To the reader: each result here is what a machine-learned model estimates the named functional would give, not a calculation or measurement. Some random noise has been added.

[ML-r²SCAN] The interface segregation energy (referenced to the dopant inside the semiconductor, negative if the best interface site attracts it) for interstitial B at the interface of Si(111) with an overlayer of Au (remark: an idealized interface) is -2.13 eV.
The interfacial dopant segregation energy for the Os/Si(110) heterointerface hosting a single Ge atom replacing Si (remark: an idealized interface), according to ML-r²SCAN, is 0.23 eV.
For a single B interstitial at the interface of Ge(110) with an overlayer of Ru (remark: an idealized interface), ML-r²SCAN gives the bulk-to-interface transfer energy (dopant energy at the best interface site minus that in the semiconductor) as -4.2 eV.
With the ML-r²SCAN functional, the segregation energy per atom (most stable interface position minus a position inside the semiconductor) for an interstitial Ni atom where Yb3Ge5 meets Ge(111) (remark: an idealized interface) works out to -1.9 eV.
Q: What is the ML-r²SCAN best-site segregation energy for one Be atom in place of a host Si atom sitting between the AuSn film and the Si(110) surface (remark: an idealized interface)? A: about -1.3 eV.
